## Ba15Cu8MgSb8O48 [P1]
ML-r2SCAN meta-GGA results
volume per atom: 13.7 A^3/atom

## Sr2VB10 [Pbam]
ML-r2SCAN meta-GGA results
volume per atom: 10.6 A^3/atom

## BaCa2Ru4Co4 [I4mm]
ML-r2SCAN meta-GGA results
volume per atom: 19.4 A^3/atom

## Cd3H2As2O8 [C2/c]
ML-r2SCAN+rVV10 results
volume per atom: 12.7 A^3/atom